CoSbO4 (#109)
functional: ML-r2SCAN+U
Young's modulus: 271 GPa

TaLu3O7 (#46)
functional: ML-r²SCAN
Young's modulus: 236 GPa

IrIn12Mn2Sc3Ca (#35)
functional: ML-r²SCAN
Young's modulus: 88 GPa

Ta5ScN4 (#12)
functional: ML-r2SCAN+rVV10
Young's modulus: 401 GPa

Ru2MgGe (#123)
functional: ML-r²SCAN
Young's modulus: 241 GPa

Pt5YSi (#123)
functional: ML-PBEsol
Young's modulus: 212 GPa

SnSc2Si (#194)
functional: ML-r²SCAN
Young's modulus: 118 GPa

Sc3IrCa2Ge4 (#115)
functional: ML-r²SCAN
Young's modulus: 97 GPa

GaHgAsI2 (#160)
functional: ML-r2SCAN+rVV10
Young's modulus: 33.4 GPa

MoHf3N6 (#206)
functional: ML-r²SCAN
Young's modulus: 316 GPa

MoMn3O6 (#146)
functional: ML-r2SCAN+U
Young's modulus: 140 GPa

ZnCa2SbN (#11)
functional: ML-r2SCAN+rVV10
Young's modulus: 90 GPa